Surrogate-model predictions for real and hypothetical materials (not calculations):

Formula; Method; Shortest distance across the interface [angstrom]
Sn(110) (I4₁/amd) on Mg₄Nb₂O₉(0001) (P3̄c1), coincidence cell 2; ML-r2SCAN+rVV10; 2.57
BiOI(001) (P4/nmm) on CaTe(100) (Fm3̄m); ML-r2SCAN+rVV10; 3.58
FeRh(110) (Pm3̄m) on TiN(100) (Fm3̄m); ML-r2SCAN+rVV10; 2.12
I41/amd TiO2(101) on Pnma ThSe2(101); ML-r2SCAN+rVV10; 2.25
MoO₂(101) (P4₂/mnm) on MoO₂(010) (P2₁/c), coincidence cell 2; ML-r2SCAN+rVV10; 1.92
P63mc AlN(10-10) on P-3m1 SnS2(0001); ML-r2SCAN+rVV10; 2.45
Co(111) (Fm3̄m) on RbIO₃(112̄0) (R3m); ML-r2SCAN+rVV10; 1.91
CdS(101̄0) (P6₃mc) on CaS(100) (Fm3̄m), coincidence cell 2; ML-r2SCAN+rVV10; 2.63
GaP(110) (F4̄3m) on Si₂N₂O(100) (Cmc2₁), coincidence cell 3; ML-r2SCAN+rVV10; 1.79
R-3m Sb(0001) on Cmcm NiB(010); ML-r2SCAN+rVV10; 2.49
Co₂Si(100) (Pnma) on FeNi₃(110) (Pm3̄m); ML-r2SCAN+rVV10; 2.25
P63/mmc Ta4AlC3(0001) on Pmmn Cu3Ge(100); ML-r2SCAN+rVV10; 2.59
I41/amd Sn(100) on Pa-3 FeS2(100); ML-r2SCAN+rVV10; 2.64
CdO(100) (Fm3̄m) on Sr₂SnS₄(100) (Ama2); ML-r2SCAN+rVV10; 2.43
Gd₂O₃(110) (Ia3̄) on TiSi₂(010) (Fddd); ML-r2SCAN+rVV10; 1.74
F-43m AlSb(110) on Pnma SnSe(100); ML-r2SCAN+rVV10; 2.53
P63mc InN(10-10) on Fm-3m SrF2(111); ML-r2SCAN+rVV10; 2.26
TiAl(101) (P4/mmm) on LaCuO₂(011̄2) (R3̄m); ML-r2SCAN+rVV10; 1.87
P63/mmc Tm(10-11) on Fm-3m Rb2O(111), fit 3; ML-r2SCAN+rVV10; 3.67
ZnS(110) (F4̄3m) on LiZnN(110) (F4̄3m); ML-r2SCAN+rVV10; 1.98
Na₄OI₂(001) (I4/mmm) on FeSi(100) (P2₁3); ML-r2SCAN+rVV10; 2.69
Zn(0001) (P6₃/mmc) on HfSi(110) (Pnma); ML-r2SCAN+rVV10; 2.48
Ta(110) (Im3̄m) on CdSe(0001)B (P6₃mc); ML-r2SCAN+rVV10; 2.61
NdOBr(001) (P4/nmm) on MgTe₂O₅(010) (Pbcn); ML-r2SCAN+rVV10; 2.99